A fitted model's guesses for real and hypothetical materials (not first-principles results):

Ca3Tb4Mg5Cu6Se20 in C2221, Ca on Mg's site by ML-r2SCAN with HSE06 band edges (remark: further charges may be stable; 4f levels left out) → transition level above valence band (+1/0) 0.07 eV